Machine-learning estimates, not calculations

[surrogate HSE06] wurtzite GaN, Zn-on-Ga substitution paired with W on the Ga sublattice at nearest-neighbour distance: binding energy of the 0 complex = 0.58 eV
[ML-estimated HSE06] alpha-Al2O3 (R-3c), Ge on Al's site next to P on Al's site: binding energy for Ge_Al(-1) + P_Al(0) → Ge_Al–P_Al(-1) = 1.13 eV
[ML-HSE06] monoclinic HfO2, one Li atom in an interstitial position directly beside an interstitial H atom: binding energy of the complex formed via H_i(-1) + Li_i(-1) → H_i–Li_i(-2) = 0.06 eV
[estimated HSE06] wurtzite AlN, substitutional P on the Al site next to Sc occupying one Al site: binding energy (positive if they attract) (P_Al(-2) + Sc_Al(0) → P_Al–Sc_Al(-2)) = 0.64 eV
[estimated HSE06] C (Fd-3m), Ge_C-In_C complex: charge-neutral pair binding energy = -1.05 eV
[surrogate HSE06] bixbyite In2O3, Hf at a site normally held by In adjacent to interstitial Mn: neutral binding energy = 0.04 eV
[estimated HSE06] Si2N2O (Cmc21), nearest-neighbor pair of Se at an O site and C at a N site: neutral-state association energy = 0.24 eV
[ML-predicted DFT-HSE06] beta-Ga2O3 (#12), complex formed by S on the O site and vanadium at an interstitial site: binding energy for S_O⁰ + vanadium_i⁺¹ ⇌ (S_O-vanadium_i)⁺¹ (energy cost of separating the pair) = 0.08 eV
[surrogate HSE06] hexagonal La2O3, Mn on La's site next to interstitial C: binding energy (positive if they attract) (Fermi level at mid-gap) = 1.96 eV
[surrogate HSE06] wurtzite ZnO (P63mc), Zr on Zn's site next to interstitial vanadium (V, which isn't a vacancy): association energy (Zr_Zn•• + vanadium_i• + 2 e⁻ ⇌ (Zr_Zn-vanadium_i)•, positive = bound) = -0.33 eV
[ML-predicted HSE06] periclase (MgO), V_O-Fe_i complex: binding energy (positive if they attract) (v_O(0) + Fe_i(0) → v_O–Fe_i(0)) = 0.94 eV
[ML-predicted HSE06] litharge-type SnO, B_Sn-Ga_Sn pair: binding energy with pair and constituents neutral = 0.53 eV